compound & space group & method & remark & result \\
\hline
amorphous SiO2/HfO2 with a mixed-oxide dipole layer (75% B, 25% In) & - & ML-DFT-r2SCAN & a learned potential made the glass; this method failed a lab check; the HfO2 is largely crystalline & threshold voltage shift -0.127 V \\
trigonal Ag2BaS2(10-11) contacted by cubic Fe(110) & - & ML-r²SCAN+rVV10 with HSE06 band edges & this method failed a lab check & n-type barrier height 0.04 eV \\
cubic Rb2KIrO6 & Fm-3m & ML-DFT-r2SCAN & - & E_f -1.16 eV/atom \\
tetragonal Lu2Th6Sc9C20 & P4/m & ML-DFT-r2SCAN & - & shear modulus of elasticity 83 GPa \\